ML-r2SCAN+rVV10 predicts that amorphous In73Ni27 oxide (remark: a learned potential made the glass) has a formation energy of -1.72 eV per atom.

ML-r2SCAN+rVV10 gives melt-quenched amorphous Sb–C–H (31 at.% Sb, 49 at.% C and 20 at.% H, 1.889 g/cm3) (remark: a learned potential made the glass) a formation energy of 0.28 eV per atom.

ML-r2SCAN+rVV10 predicts that melt-quenched amorphous germanium tantalum oxide (Ta/(Ge+Ta) = 0.24) (remark: a learned potential made the glass) has a formation energy of -2.07 eV per atom.

ML-r2SCAN+rVV10 gives amorphous Sb32Se64Te4 (remark: a learned potential made the glass) a formation energy of -0.12 eV per atom.

ML-DFT (r2SCAN) predicts that melt-quenched amorphous Co–Nb–P–N (45 at.% Co, 11 at.% Nb, 18 at.% P and 26 at.% N) (remark: a learned potential made the glass) has a formation energy of -0.24 eV per atom.

ML-r2SCAN+rVV10 predicts that melt-quenched amorphous hafnium yttrium silicon aluminum oxide (Y/(Hf+Y+Si+Al) = 0.25, Si/(Hf+Y+Si+Al) = 0.25, Al/(Hf+Y+Si+Al) = 0.14) (remark: a learned potential made the glass) has a formation energy of -3.51 eV per atom.

ML-r2SCAN+rVV10 gives melt-quenched amorphous phosphorus magnesium lanthanum oxide (Mg/(P+Mg+La) = 0.34, La/(P+Mg+La) = 0.13) (remark: a learned potential made the glass) a formation energy of -2.87 eV per atom.

ML-r2SCAN+rVV10 gives melt-quenched amorphous Ge–Te–Se–S (28 at.% Ge, 26 at.% Te, 10 at.% Se and 36 at.% S) (remark: a learned potential made the glass) a formation energy of -0.15 eV per atom.

ML-r2SCAN+rVV10 gives melt-quenched amorphous tin tungsten germanium oxide (W/(Sn+W+Ge) = 0.28, Ge/(Sn+W+Ge) = 0.06) (remark: a learned potential made the glass) a formation energy of -1.86 eV per atom.

ML-r2SCAN+rVV10 predicts that melt-quenched amorphous zinc tungsten aluminum oxide (W/(Zn+W+Al) = 0.11, Al/(Zn+W+Al) = 0.09) (remark: a learned potential made the glass) has a formation energy of -1.86 eV per atom.

ML-r2SCAN+rVV10 predicts that amorphous As30Sb11Te35Se24 (remark: a learned potential made the glass) has a formation energy of 0.03 eV per atom.

ML-r2SCAN+rVV10 gives melt-quenched amorphous zirconium tantalum titanium aluminum oxide (Ta/(Zr+Ta+Ti+Al) = 0.25, Ti/(Zr+Ta+Ti+Al) = 0.16, Al/(Zr+Ta+Ti+Al) = 0.05) (remark: a learned potential made the glass) a formation energy of -3.42 eV per atom.

ML-r2SCAN+rVV10 gives melt-quenched amorphous silicon lead oxide (Pb/(Si+Pb) = 0.15) (remark: a learned potential made the glass) a formation energy of -2.80 eV per atom.

ML-DFT (r2SCAN) gives a-W–Fe–Mo–Ba (48 at.% W, 25 at.% Fe, 17 at.% Mo and 10 at.% Ba) (remark: a learned potential made the glass) a formation energy of 0.48 eV per atom.

ML-r2SCAN+rVV10 predicts that melt-quenched amorphous aluminum silicon zirconium boron oxide (Si/(Al+Si+Zr+B) = 0.29, Zr/(Al+Si+Zr+B) = 0.26, B/(Al+Si+Zr+B) = 0.12) (remark: a learned potential made the glass) has a formation energy of -3.15 eV per atom.

ML-r2SCAN+rVV10 predicts that melt-quenched amorphous W–Te (17 at.% W and 83 at.% Te) (remark: a learned potential made the glass) has a formation energy of 0.01 eV per atom.

ML-DFT (r2SCAN) predicts that amorphous Zr47Fe37B11Si5 (remark: a learned potential made the glass) has a formation energy of -0.09 eV per atom.

ML-r2SCAN+rVV10 predicts that amorphous Al85Na15 oxide (remark: a learned potential made the glass) has a formation energy of -3.12 eV per atom.

ML-r2SCAN+rVV10 gives melt-quenched amorphous tantalum lithium oxide (Li/(Ta+Li) = 0.26) (remark: a learned potential made the glass) a formation energy of -2.94 eV per atom.

ML-r2SCAN+rVV10 predicts that melt-quenched amorphous aluminum silicon barium oxide (Si/(Al+Si+Ba) = 0.24, Ba/(Al+Si+Ba) = 0.07) (remark: a learned potential made the glass) has a formation energy of -3.17 eV per atom.

ML-DFT (r2SCAN) predicts that a-Ta–Nb–Al (50 at.% Ta, 33 at.% Nb and 17 at.% Al) (remark: a learned potential made the glass) has a formation energy of 0.04 eV per atom.

ML-r2SCAN+rVV10 gives melt-quenched amorphous SiAlYON (17.8 at.% Si, 10.6 at.% Al, 9.5 at.% Y, 54.6 at.% O and 7.4 at.% N) (remark: a learned potential made the glass) a formation energy of -3.02 eV per atom.

ML-DFT (r2SCAN) predicts that melt-quenched amorphous Ni–P–N (10 at.% Ni, 15 at.% P and 75 at.% N) (remark: a learned potential made the glass) has a formation energy of -0.23 eV per atom.

ML-DFT (r2SCAN) gives amorphous Zr43N41Ta7B9 (remark: a learned potential made the glass) a formation energy of -1.30 eV per atom.

ML-r2SCAN+rVV10 gives melt-quenched amorphous niobium yttrium oxide (Y/(Nb+Y) = 0.2) (remark: a learned potential made the glass) a formation energy of -3.04 eV per atom.

ML-r2SCAN+rVV10 gives melt-quenched amorphous titanium scandium hafnium strontium oxide (Sc/(Ti+Sc+Hf+Sr) = 0.24, Hf/(Ti+Sc+Hf+Sr) = 0.07, Sr/(Ti+Sc+Hf+Sr) = 0.06) (remark: a learned potential made the glass) a formation energy of -3.48 eV per atom.

ML-r2SCAN+rVV10 predicts that melt-quenched amorphous tellurium tantalum oxide (Ta/(Te+Ta) = 0.44) (remark: a learned potential made the glass) has a formation energy of -2.01 eV per atom.

ML-r2SCAN+rVV10 predicts that amorphous Si37H21C24N18 at 2.041 g/cm³ (remark: a learned potential made the glass) has a formation energy of -0.22 eV per atom.

ML-DFT (r2SCAN) predicts that amorphous Ni67Hf15Cu18 (remark: a learned potential made the glass) has a formation energy of -0.14 eV per atom.

ML-r2SCAN+rVV10 predicts that melt-quenched amorphous SiMgCaON (25.7 at.% Si, 11.3 at.% Mg, 6.5 at.% Ca, 30.4 at.% O and 25.9 at.% N) (remark: a learned potential made the glass) has a formation energy of -2.16 eV per atom.

ML-r2SCAN+rVV10 gives melt-quenched amorphous barium germanium yttrium tantalum oxide (Ge/(Ba+Ge+Y+Ta) = 0.21, Y/(Ba+Ge+Y+Ta) = 0.21, Ta/(Ba+Ge+Y+Ta) = 0.2) (remark: a learned potential made the glass) a formation energy of -3.06 eV per atom.

ML-r2SCAN+rVV10 predicts that amorphous Sn69Ga24Co7 oxide (remark: a learned potential made the glass) has a formation energy of -1.79 eV per atom.